# Machine-learning estimates for real and hypothetical materials

[ML-hybrid DFT (HSE06)] BaCu6Ge2S8 in Pbcm, No. 57, K incorporated on the Ba sublattice (KBa) (remark: further charges may be stable): transition level above valence band (0/-1) = 0.06 eV
[ML-hybrid DFT (HSE06)] Zn2TeSe in R3m, No. 160, F incorporated on the Te sublattice (FTe) (remark: further charges may be stable): transition level above valence band (0/-1) = 1.20 eV
[ML-DD-RSH-CAM] ZrO2 in Pca21, S on O's site (remark: further charges may be stable): transition level above valence band (0/-1) = 5.90 eV
[ML-hybrid DFT (HSE06)] CH3N5 in P2_12_12_1, No. 19, N self-interstitial (N_i) (remark: further charges may be stable): transition level above valence band (0/-1) = 2.82 eV
[ML-hybrid DFT (HSE06)] barytocalcite BaCa(CO3)2, N incorporated on the O sublattice (NO) (remark: further charges may be stable): transition level above valence band (0/-1) = 2.65 eV
[ML-r2SCAN+rVV10 with HSE06 band edges] Mo2SeS3 in P3m1, Mo vacancy (remark: further charges may be stable): transition level above valence band (0/-1) = 0.51 eV
[ML-r2SCAN+rVV10 with HSE06 band edges] MoSe2 in P6_3/mmc, No. 194, N incorporated on the Se sublattice (NSe) (remark: further charges may be stable): transition level above valence band (0/-1) = 0.28 eV
[ML-hybrid DFT (HSE06)] SrY2Si3S10 in P-1, Sr on Y's site (remark: further charges may be stable): transition level above valence band (0/-1) = 0.57 eV
[ML-r2SCAN with HSE06 band edges] orthorhombic CdP2, Te incorporated on the P sublattice (TeP) (remark: further charges may be stable): transition level above valence band (0/-1) = 1.59 eV
[ML-DD-RSH-CAM] Ca3Zr2Zn3O10 in P2/c, Dy on Zn's site (remark: further charges may be stable; 4f levels left out): transition level above valence band (0/-1) = 5.77 eV
[ML-hybrid DFT (HSE06)] Zn8Se7S in F-43m, No. 216, O incorporated on the Se sublattice (OSe) (remark: further charges may be stable): transition level above valence band (0/-1) = 2.54 eV
[ML-hybrid DFT (HSE06)] Zn3BeTe4 in I-42m, Li on Zn's site (remark: further charges may be stable): transition level above valence band (0/-1) = 0.05 eV
[ML-DD-RSH-CAM] Ba3Nb2O2(PO4)4 in P-1, Na on Ba's site (remark: further charges may be stable): transition level above valence band (0/-1) = 2.49 eV
[ML-hybrid DFT (HSE06)] double perovskite La2MgGeO6, Fe incorporated on the Mg sublattice (FeMg) (remark: further charges may be stable): transition level above valence band (0/-1) = 5.03 eV
[ML-r2SCAN with HSE06 band edges] BiRhSe in P2_13, No. 198, H incorporated on the Se sublattice (HSe) (remark: further charges may be stable): transition level above valence band (0/-1) = 0.59 eV